Surrogate-model predictions for known or invented materials (not calculations).

With ML-r2SCAN+rVV10, we obtain for In$_{3}$GeSeP$_{2}$ (100) in #44 a surface energy of 0.6 J/m².

With ML-r2SCAN+rVV10, we obtain for the (0001) surface of Bi3Sc3Mn2Se13 in P312 a surface energy of 0.2 J/m².

Calculations on In$_{4}$PbBi$_{4}$ (110) in #87 with ML-r²SCAN yield a surface energy of 0.3 J/m².

Calculations on Ni$_{2}$FeSbO$_{6}$ (001) in #14 with ML-r²SCAN yield a surface energy of 1.3 J/m².

Calculations on Sr$_{2}$AgTe (110) in #63 with ML-r2SCAN+rVV10 yield a surface energy of 0.6 J/m².

With ML-r2SCAN+rVV10, we obtain for Y$_{5}$Zn$_{2}$O$_{2}$ (110) in #46 a surface energy of 1.2 J/m².

With ML-r2SCAN+U, we obtain for the (131) surface of Co$_{2}$(OH)$_{3}$Br (cobalt hydroxybromide) in #12 a surface energy of 0.4 J/m².

With ML-r2SCAN+rVV10, we obtain for ordered In$_{0.25}$Ga$_{0.25}$Al$_{0.5}$Sb (101) in #111 a surface energy of 0.8 J/m².

With ML-r2SCAN+rVV10, we obtain for the (110) surface of (SF$_{3}$)(BF$_{4}$) (trifluorosulfonium tetrafluoroborate) in #197 a surface energy of 0.1 J/m².

Calculations on the (100) surface of TiV2WO10 in Pc with ML-r²SCAN yield a surface energy of 0.5 J/m².

With ML-GGA-PBEsol, we obtain for Ru$_{2}$V$_{14}$S$_{7}$ (110) in #42 a surface energy of 1.7 J/m².

Calculations on Ho$_{5}$SiSe$_{5}$ (111) in #47 with ML-r²SCAN yield a surface energy of 0.7 J/m².

Calculations on RuBaTe (20-1) in #14 with ML-r²SCAN yield a surface energy of 0.4 J/m².

Calculations on Bi$_{2}$Mn$_{3}$O$_{9}$ (100) in #197 with ML-r2SCAN+U yield a surface energy of 1.0 J/m².

With ML-r²SCAN, we obtain for the (012) surface of Sn3Mg2In9 in Immm a surface energy of 0.4 J/m².

With ML-GGA-PBEsol, we obtain for the (110) surface of Ba7MnAl4Sn11Rh4 in Fmm2 a surface energy of 0.8 J/m².

Calculations on Tl$_{2}$MgTe$_{2}$ (01-15) in #166 with ML-r²SCAN yield a surface energy of 0.2 J/m².

Calculations on the (122) surface of SrCaYMg2ZnSi3 in Ama2 with ML-r²SCAN yield a surface energy of 1.0 J/m².

Calculations on the (101) surface of ZnAlGdOF6 in Pnma with ML-r2SCAN+rVV10 yield a surface energy of 1.0 J/m².

With ML-r²SCAN, we obtain for the (101) surface of CaMg7Ga16Si8As32 in I-42m a surface energy of 0.8 J/m².

Calculations on Nd$_{2}$Ru$_{3}$Cu (01-15) in #166 with ML-r²SCAN yield a surface energy of 1.5 J/m².

Calculations on Mg$_{3}$ZnAl$_{3}$Ge$_{2}$ (10-10) in #189 with ML-r2SCAN+rVV10 yield a surface energy of 0.9 J/m².

With ML-r²SCAN, we obtain for Ba$_{2}$C$_{6}$N (01-13) in #164 a surface energy of 0.6 J/m².

With ML-r²SCAN, we obtain for RbCuMnS$_{2}$ (001) in #119 a surface energy of 0.4 J/m².

Calculations on the (01-12) surface of SnS$_{2}$ (stannic sulfide) in #164 with ML-r2SCAN+rVV10 yield a surface energy of 0.4 J/m².

With ML-r²SCAN, we obtain for the (010) surface of CaSmCdNbO6 in Pc a surface energy of 1.2 J/m².

With ML-r²SCAN, we obtain for Cd$_{3}$TeWSe$_{4}$ (100) in #2 a surface energy of 0.2 J/m².

With ML-r²SCAN, we obtain for CeFe2Ru2(100) in P4/nmm, No. 129 a surface energy of 1.8 J/m².

Calculations on the (31-2) surface of SrLi2Mg2Ti3Si9 in Cm with ML-r²SCAN yield a surface energy of 1.0 J/m².

With ML-r²SCAN, we obtain for Pt$_{3}$AgSn$_{4}$ (10-10) in #194 a surface energy of 0.9 J/m².

With ML-r²SCAN, we obtain for AuSnSb$_{2}$ (110) in #122 a surface energy of 0.4 J/m².

With ML-r²SCAN, we obtain for SrCu$_{2}$In (100) in #225 a surface energy of 0.5 J/m².